Surrogate-model predictions

{"compound": "rhombohedral Ba2NF(01-12)/rock-salt MgO(100) interface", "method": "ML-predicted r2SCAN+rVV10", "work of separation [J/m²]": 0.22}
{"compound": "B2 HoRh(110)/L12 ScRh3(111) interface", "method": "ML-predicted r2SCAN+rVV10", "work of separation [J/m²]": 3.47}
{"compound": "orthorhombic YSi(010)/hexagonal SrCuAs(11-20) interface", "method": "ML-predicted r2SCAN+rVV10", "remark": "this method failed a lab check: work of separation", "work of separation [J/m²]": 1.44}
{"compound": "R-3m RbHoO2(0001) on I4/mcm TlInTe2(110)", "method": "ML-predicted r2SCAN+rVV10", "work of separation [J/m²]": 0.39}
{"compound": "tetragonal Pt3Ge(101)/face-centered cubic Ni(111) interface", "method": "ML-predicted r2SCAN+rVV10", "work of separation [J/m²]": 3.73}
{"compound": "P63/mmc Sr(10-11) on P4/mbm Mo3B2(110)", "method": "ML-predicted r2SCAN+rVV10", "work of separation [J/m²]": 2.35}
{"compound": "orthorhombic Cr3C2(001)/trigonal Co2AlSi2(0001) interface", "method": "ML-predicted r2SCAN+rVV10", "work of separation [J/m²]": 3.9}
{"compound": "hexagonal Mg(10-10)/C15 NdMg2(100) interface", "method": "ML-predicted r2SCAN+rVV10", "work of separation [J/m²]": 1.56}